Surrogate-model predictions for real and hypothetical materials.

With ML-r²SCAN+rVV10, we obtain for CeO2(110) [Fm-3m] on top of LiO(10-10) [P6_3/mmc] (remark: this method failed a lab check) a work of separation W_sep of 0.96 J m⁻².
With ML-r²SCAN+rVV10, we obtain for R3m MoS2(0001) on R3m Sb2TeSe2(0001) (remark: this method failed a lab check) a work of separation W_sep of 0.28 J m⁻².
Calculations on Pnma TiB(001) on Fdd2 TiP2S6(100) with ML-r²SCAN+rVV10 (remark: this method failed a lab check) yield a work of separation W_sep of 2.78 J m⁻².
With ML-r²SCAN+rVV10, we obtain for Cu(100) [Fm-3m] on top of InSe(0001) [R3m] (remark: this method failed a lab check) a work of separation W_sep of 0.81 J m⁻².
Calculations on In(110) [I4/mmm] on top of XeF4(10-2) [P2_1/c] with ML-r²SCAN+rVV10 (remark: this method failed a lab check) yield a work of separation W_sep of 3.56 J m⁻².
With ML-r²SCAN+rVV10, we obtain for Gd3GaO6(110) [Cmc2_1] on top of MnF2(100) [P4_2/mnm] (remark: this method failed a lab check) a work of separation W_sep of 1.09 J m⁻².
Calculations on TiB2(10-12) [P6/mmm] on top of FeP2(101) [Pnnm] with ML-r²SCAN+rVV10 (remark: this method failed a lab check) yield a work of separation W_sep of 4.04 J m⁻².
With ML-r²SCAN+rVV10, we obtain for Pm-3m YbPd(110) on F-43m ZnTe(110) (remark: this method failed a lab check) a work of separation W_sep of 1.41 J m⁻².
Calculations on Cu3Sn(001) [Pmmn] on top of CaMoO4(001) [I4_1/a] with ML-r²SCAN+rVV10 (remark: this method failed a lab check) yield a work of separation W_sep of 0.42 J m⁻².
With ML-r²SCAN+rVV10, we obtain for Re(10-10) [P6_3/mmc] on top of Hf(10-10) [P6_3/mmc] (remark: this method failed a lab check) a work of separation W_sep of 5.25 J m⁻².
With ML-r²SCAN+rVV10, we obtain for I4/mmm BaO2(001) on Fm-3m KBr(100) (remark: this method failed a lab check) a work of separation W_sep of 0.30 J m⁻².
With ML-r²SCAN+rVV10, we obtain for Hf3Si2(100) [P4/mbm] on top of NiSb(10-10) [P6_3/mmc] (remark: this method failed a lab check) a work of separation W_sep of 2.73 J m⁻².
Calculations on Ta3AlC2(0001) [P6_3/mmc] on top of BaZnO2(10-10) [P3_121] with ML-r²SCAN+rVV10 (remark: this method failed a lab check) yield a work of separation W_sep of 2.88 J m⁻².
With ML-r²SCAN+rVV10, we obtain for ZnTe(110) [F-43m] on top of WN(10-10) [P-6m2] (remark: this method failed a lab check) a work of separation W_sep of 0.39 J m⁻².
With ML-r²SCAN+rVV10, we obtain for Immm RbO(011) on F-43m Li2AgSb(110) (remark: this method failed a lab check) a work of separation W_sep of 0.36 J m⁻².
With ML-r²SCAN+rVV10, we obtain for Cmmm Nb5B6(010) on P21/c Ag2SiS3(001) (remark: this method failed a lab check) a work of separation W_sep of 2.33 J m⁻².